Surrogate-model predictions

Crystal, Functional, Remark, Work of separation [J m-2]
NbN(100) (Fm-3m)/ScGe(010) (Cmcm), ML-estimated r²SCAN+rVV10, -, 1.71
TbZn(110) (Pm-3m)/MgO(100) (Fm-3m), ML-estimated r²SCAN+rVV10, this method failed a lab check: work of separation, 0.88
YH2(111) (Fm-3m)/Cu3VS4(110) (P-43m), ML-estimated r²SCAN+rVV10, this method failed a lab check: work of separation, 1.11
LiC(011) (Immm)/MgI2(01-11) (P-3m1), ML-estimated r²SCAN+rVV10, -, 0.34
Mo(110) bonded to Y2Si2O7(111), ML-estimated r²SCAN+rVV10, this method failed a lab check: a work of adhesion's change between two substrates, 1.23
NbIr3(100) (Pm-3m)/Zn(10-10) (P63/mmc), ML-estimated r²SCAN+rVV10, -, 4.22
P63/mmc Tl(10-11) on C2/m Nb6C5(11-1), ML-estimated r²SCAN+rVV10, -, 1.91
LaSn3(110) (Pm-3m)/Cu(110) (Fm-3m), ML-estimated r²SCAN+rVV10, -, 2.17
La2O3(0001) (P-3m1)/InGaAs2(112) (P-4m2) [zincblende (110)], ML-estimated r²SCAN+rVV10, -, 0.86
HoTe(100) (Fm-3m)/Ta2B(211) (I4/mcm), ML-estimated r²SCAN+rVV10, -, 2.21
Ni3Si(100) (Pm-3m)/TaNi2(001) (I4/mmm), ML-estimated r²SCAN+rVV10, -, 4.71
I4/mmm In(110) on Pm-3m TiIr3(110), ML-estimated r²SCAN+rVV10, -, 3.66
Rh(001) bonded to MgTiO3(10−14), ML-estimated r²SCAN+rVV10, this method failed a lab check: a work of adhesion's change between two substrates, 1.34
LuMg(100) (Pm-3m)/RbCaF3(110) (Pm-3m), ML-estimated r²SCAN+rVV10, this method failed a lab check: work of separation, 1.23
Ta2Se(001) (P4/nmm)/LuTaO4(11-1) (P2/c), ML-estimated r²SCAN+rVV10, this method failed a lab check: work of separation, 0.42
RhSi(111) (P213)/PtAl(111) (P213), ML-estimated r²SCAN+rVV10, -, 4.35